Estimated by a model fitted to DFT

Q: What does ML-predicted r²SCAN+rVV10 give for orthorhombic Na2PtO2(011) deposited on orthorhombic thallium fluoride (001)?
A: The W_sep is 0.6 J/m2.

Task: estimate the ML-predicted r²SCAN+rVV10 result for I41/a HfGeO4(112) on P42/nmc ZrO2(101).
Answer: W_sep 3.2 J/m2

Q: What does ML-predicted r²SCAN+rVV10 give for tetragonal Cu2HgSiTe4(110) deposited on cubic sodium selenide (110)?
A: The W_sep is 0.7 J/m2.

Q: What does ML-predicted r²SCAN+rVV10 give for tetragonal tungsten disilicide (001) deposited on MgCu2-type YPt2(111)?
A: The W_sep is 3.9 J/m2.

Q: What does ML-predicted r²SCAN+rVV10 give for tetragonal dimolybdenum boride (001) deposited on rhombohedral NaInS2(10-14) (remark: this method failed a lab check: work of separation)?
A: The W_sep is 2.6 J/m2.

Task: estimate the ML-predicted r²SCAN+rVV10 result for Ta(110) on SiO2(101) (α-cristobalite structure) (remark: this method failed a lab check: a work of adhesion's change between two substrates).
Answer: W_sep 0.9 J/m2

Q: What does ML-predicted r²SCAN+rVV10 give for calcium(111) on an aluminum fluoride (11−20) (rhombohedral trifluoride type) substrate (remark: this method failed a lab check: a work of adhesion's change between two substrates)?
A: The W_sep is 0.9 J/m2.

Q: What does ML-predicted r²SCAN+rVV10 give for P4/nmm BaHCl(001) on P42/mmc PtS(001)?
A: The W_sep is 0.3 J/m2.

Q: What does ML-predicted r²SCAN+rVV10 give for P-3m1 PtSe2(0001) on P42/mnm MoO2(101)?
A: The W_sep is 0.7 J/m2.

Q: What does ML-predicted r²SCAN+rVV10 give for tetragonal titanium aluminide (001) deposited on tetragonal lanthanum copper oxysulfide (102) (remark: this method failed a lab check: work of separation)?
A: The W_sep is 2.4 J/m2.

Q: What does ML-predicted r²SCAN+rVV10 give for cubic calcium oxide (100) deposited on cubic magnesium ditelluride (110)?
A: The W_sep is 0.4 J/m2.

Q: What does ML-predicted r²SCAN+rVV10 give for platinum(001) on an Al-terminated Ta2AlC(0001) (211 MAX type) substrate (remark: this method has passed no lab check, and failed one on pairs that react)?
A: The W_sep is 5.8 J/m2.

Q: What does ML-predicted r²SCAN+rVV10 give for P42/n Zr3Si(100) on I-4 ZnGa2S4(100) (remark: this method failed a lab check: work of separation)?
A: The W_sep is 2.4 J/m2.

Task: estimate the ML-predicted r²SCAN+rVV10 result for tetragonal Nb4O5(101) deposited on δ-TaNi3(010).
Answer: W_sep 3.3 J/m2

Task: estimate the ML-predicted r²SCAN+rVV10 result for trigonal hafnium diselenide (0001) deposited on anti-K2NiF4-type Ca4P2O(101).
Answer: W_sep 0.6 J/m2

Q: What does ML-predicted r²SCAN+rVV10 give for body-centered cubic lithium(110) deposited on γ-Ni(100)?
A: The W_sep is 2.5 J/m2.

Q: What does ML-predicted r²SCAN+rVV10 give for orthorhombic ruthenium diboride (110) deposited on B2 PrCd(110)?
A: The W_sep is 3.2 J/m2.

Task: estimate the ML-predicted r²SCAN+rVV10 result for tantalum nitride (10-11) [P-62m] deposited on cubic LaCd(110).
Answer: W_sep 2.8 J/m2

Q: What does ML-predicted r²SCAN+rVV10 give for tetragonal V3B2(201) deposited on cubic ScPt3(110)?
A: The W_sep is 5 J/m2.

Task: estimate the ML-predicted r²SCAN+rVV10 result for L12 ScRh3(100) deposited on orthorhombic Pd7Se4(010).
Answer: W_sep 3 J/m2

Task: estimate the ML-predicted r²SCAN+rVV10 result for monoclinic Ni3Sn4(100) deposited on orthorhombic Nb3B4(001).
Answer: W_sep 4 J/m2

Q: What does ML-predicted r²SCAN+rVV10 give for cubic ZrRh3(100) deposited on hexagonal molybdenum phosphide (0001)?
A: The W_sep is 5.5 J/m2.

Q: What does ML-predicted r²SCAN+rVV10 give for monoclinic PbTi3O7(100) deposited on cubic zinc sulfide (110)?
A: The W_sep is 0.8 J/m2.

Task: estimate the ML-predicted r²SCAN+rVV10 result for tetragonal molybdenum dioxide (100) deposited on tetragonal Bi2OS2(001) (remark: this method failed a lab check: work of separation).
Answer: W_sep 0.4 J/m2